Q: What does ML-DFT-r2SCAN give for TaHf2GaO8 (Imm2, no. 44)?
A: The G is 94 GPa.

Q: What does ML-r2SCAN+rVV10 give for TaNi3(010) deposited on BaSnO3(110), coincidence cell 2 (remark: this method failed a lab check)?
A: The ideal work of separation (W_sep) is 2.76 J m⁻².

Q: What does ML-DFT-r2SCAN give for the (10-14) surface of HgCd3Sn2 (R-3m)?
A: The work function φ is 4.08 eV.

Task: estimate the ML-r2SCAN+rVV10 result for YBi2 (P21/c).
Answer: B_0 56 GPa

Q: What does ML-r2SCAN and r2SCAN+rVV10 give for Ag3SbBe2S2 (C2, no. 5)?
A: The static dielectric constant is 13.6.

Q: What does ML-r2SCAN, without spin-orbit coupling, over all directions give for Hg2ReO5 (P21/c)?
A: The m_e* is 1.85 m_0.

Task: estimate the ML-HSE06+SOC result for the In0.3125Al0.6875P0.5Sb0.5/In0.8125Al0.125Ga0.0625As0.75Sb0.25 heterojunction (substrate: InP(001)) (remark: this method failed a lab check).
Answer: CBO (In0.8125Al0.125Ga0.0625As0.75Sb0.25 relative to In0.3125Al0.6875P0.5Sb0.5) -0.78 eV

Task: estimate the ML-DFT-r2SCAN result for Zn3Nb2Cl (P63/mmc, no. 194).
Answer: E_f -0.37 eV/atom

Q: What does ML-HSE06+SOC give for the InGaAs (In content 6.25%)/InAlAs (In content 25%) heterojunction (substrate: In0.25Ga0.75As(001)) (remark: this method failed a lab check)?
A: The CBO (In0.25Al0.75As relative to In0.0625Ga0.9375As) is 0.52 eV.

Task: estimate the ML-r2SCAN+U result for RuCoSrO6 (P312, no. 149) (temperature: 300 K).
Answer: isotopically pure lattice thermal conductivity 6.9 W/m-K

Task: estimate the ML-r2SCAN+rVV10 result for δ-MoN-structured MoN(10−10) with an Ir(111) overlayer (remark: this method failed a lab check).
Answer: separation work 3.26 J m⁻²

Task: estimate the ML-r2SCAN+rVV10 result for the β-AlLiH4(112) surface (from the bulk band edges).
Answer: IP 7.09 eV

Task: estimate the ML-DFT-r2SCAN result for a dilute Ba solute in Ir (I4/mmm, no. 139).
Answer: dissolution energy from the elemental solute 5.71 eV

Q: What does ML-DFT-r2SCAN give for Ga4BaO7 (C2/c, no. 15) (temperature: 300 K)?
A: The isotopically pure lattice thermal conductivity is 4.6 W/m-K.

Task: estimate the ML-DFT-r2SCAN result for LaHS (P-6m2, no. 187).
Answer: predicted band gap 2.42 eV

Task: estimate the ML-r2SCAN, quasi-harmonic to first order result for SrBaSi2Ge2O10 (Pbam, no. 55).
Answer: direction-averaged linear expansion coefficient α_L(300 K) computed with the r2SCAN functional 7.4 ×10⁻⁶ K⁻¹